# Estimates from a network trained on simulations for possibly hypothetical materials

compound & symmetry & system & theory & result \\
\hline
Y20FeRu3Au8 & P-3m1 & - & ML-r²SCAN & rigidity modulus 24.8 GPa \\
Zn3Ga2Se6 & C2 & neutral Se vacancy, Se-rich & ML-r2SCAN+rVV10 & E_form 2.77 eV \\